Cr(110)/Li2O(111) stack by ML-r²SCAN+rVV10 with HSE06 band edges → electron Schottky barrier 4.99 eV